Estimates, from a fitted model

For each compound: ML-estimated transverse sound velocity [km s⁻¹]; ML-estimated Debye characteristic temperature [kelvin]; ML-estimated volume per atom [Å³ per atom]; ML-estimated highest zone-center phonon frequency [cm⁻¹]; ML-estimated bulk modulus [GPa]
RbB3S5: 2.37, 250, 22, 950, 18.3
lithium bismuth selenide (LiBiSe2): 1.80, 200, 24, 220, 40.4
ErBrO: 1.99, 230, 20, 520, 44.9
hafnium palladium indium oxide (Hf2Pd2InO): 2.18, 230, 16.1, 370, 169
CrGeSe3: 1.95, 230, 22, 350, 41.0
cesium barium osmium oxide (CsBa3OsO6) (R-3c): 2.09, 240, 18.3, 690, 74
C6Br6: 1.41, 170, 21, 1300, 12.1
Tb3Eu2Ga3Au10: 1.42, 170, 20, 190, 95
NaTbSiO4 (Pnma): 3.26, 480, 13.1, 960, 99
yttrium magnesium antimonide (Y0.02Mg2.98Sb2): 1.97, 230, 26, 250, 38.6
copper silver indium telluride (Cu0.5Ag0.5InTe2): 1.68, 180, 31, 180, 38.1
chromium aluminum boride (Cr2AlB): 4.81, 680, 10.9, 730, 176
Gd0.05Er0.95 intermetallic: 1.81, 190, 31, 140, 45.7
Nd2EuGd6V2S18: 2.52, 280, 21, 390, 78
scandium gallium telluride (ScGaTe3): 1.79, 190, 30, 260, 29.5
Ti2Pd2Au intermetallic: 2.30, 290, 15.8, 270, 166